{"formula": "orthorhombic AlBe4KAsP3", "sg": "Imm2", "xc": "ML-r2SCAN+rVV10", "hole effective mass mh* [mₑ]": 0.53}
{"formula": "BaSrPoF2", "sg": "I41/a", "xc": "ML-r2SCAN", "formation energy [eV/atom]": -3.21}
{"formula": "Gd3YZn2F16", "sg": "P21/m", "case": "Zn vacancy, in the growth that favours it most", "xc": "ML-r2SCAN with HSE06 band edges", "remark": "further charges may be stable", "formation energy with the Fermi level at midgap [eV]": -0.92}
{"formula": "amorphous SiO2/HfO2 stack with an oxide layer whose cations are 75% vanadium and 25% gadolinium", "xc": "ML-r2SCAN", "remark": "a learned potential made the glass; this method failed a lab check; the HfO2 is largely crystalline", "threshold voltage shift ΔVth [V]": -0.240}
{"formula": "Li7TlAg32F40", "sg": "P1", "xc": "ML-r2SCAN", "estimated electronic band gap [eV]": 0.62}
{"formula": "monoclinic TbI3O9", "sg": "P2_1/c", "case": "migration of the oxygen vacancy, ion charge: -2, path: the easiest", "xc": "ML-HSE06 on a learned potential's paths", "migration energy barrier [eV]": 0.71}
{"formula": "NbB on GaSb(001)", "xc": "ML-r2SCAN with HSE06 band edges", "remark": "this method failed a lab check", "n-type barrier height [eV]": 0.46}
{"formula": "CaSnTeO6", "sg": "P312", "xc": "ML-HSE06", "formation energy [eV/atom]": -1.78}
{"formula": "orthorhombic ZnCd2Te2Se", "sg": "Cmc2_1", "case": "copper substitutional on tellurium, under the most favorable growth conditions for the defect", "xc": "ML-r2SCAN+rVV10 with HSE06 band edges", "remark": "further charges may be stable", "formation energy with the Fermi level at midgap [eV]": 2.02}
{"formula": "(012)-oriented monoclinic HgTeS2 surface", "sg": "P2_1/c", "xc": "ML-r2SCAN+rVV10", "surface formation energy [J/m²]": 0.32}
{"formula": "orthorhombic La4SbTeS2", "sg": "Imma", "xc": "ML-r2SCAN+rVV10", "formation energy [eV/atom]": -2.04}
{"formula": "non-crystalline SiB1.091C3.636N3.364 (ρ = 2.987 g/cm³)", "xc": "ML-r2SCAN", "remark": "a learned potential made the glass", "static relative permittivity": 9.2}
{"formula": "NiSb (10-11) [P6_3/mmc] deposited on Si2N2O (100) [Cmc2_1]", "xc": "ML-r2SCAN+rVV10", "remark": "this method failed a lab check", "work of separation (WoS) [J/m²]": 2.22}
{"formula": "triclinic W4NaRb3Cs4S16", "sg": "P1", "xc": "ML-HSE06+D3", "estimated electronic band gap [eV]": 2.60}
{"formula": "tetragonal PbSr5P2", "sg": "I4/mcm", "xc": "ML-r2SCAN", "formation energy [eV/atom]": -1.06}
{"formula": "non-crystalline zirconium lanthanum aluminum oxide (Zr0.43La0.32Al0.25O1.715)", "xc": "ML-r2SCAN+rVV10", "remark": "a learned potential made the glass", "E_form [eV/atom]": -3.62}
{"formula": "Nb3Te4 (10-10) [P6_3/m] deposited on BaO (100) [Fm-3m]", "xc": "ML-r2SCAN+rVV10", "remark": "this method failed a lab check", "work of separation (WoS) [J/m²]": 1.09}
{"formula": "P63/mmc Dy(0001) on Fd-3m PrMg2(100)", "xc": "ML-r2SCAN+rVV10", "remark": "this method failed a lab check", "work of separation (WoS) [J/m²]": 1.96}
{"formula": "(201)-oriented cubic PdSrGe surface", "sg": "P2_13", "xc": "ML-r2SCAN", "work function Φ [eV]": 3.48}
{"formula": "monoclinic BaP3", "sg": "C2/m", "case": "sulfur substitutional on phosphorus", "xc": "ML-HSE06", "remark": "further charges may be stable", "(0/+) CTL above the VBM [eV]": 0.84}
{"formula": "(100)-oriented monoclinic Hg5Cd3Br16 surface", "sg": "C2", "xc": "ML-r2SCAN", "E_vac − E_VBM [eV]": 6.99}
{"formula": "non-crystalline Si-Mg-B-O (cation ratio Si:Mg:B = 78:13:9)", "xc": "ML-r2SCAN+rVV10", "remark": "a learned potential made the glass", "mass per unit volume [g/cm³]": 2.29}
{"formula": "ScGe (001) [Cmcm]/NaI (100) [Fm-3m]", "xc": "ML-r2SCAN+rVV10 with HSE06 band edges", "remark": "this method failed a lab check", "n-type barrier height [eV]": 1.32}
{"formula": "β-Ga2O3 (010) with an AuIn2 overlayer", "xc": "ML-r2SCAN with HSE06 band edges", "remark": "this method failed a lab check", "n-type barrier height [eV]": 0.81}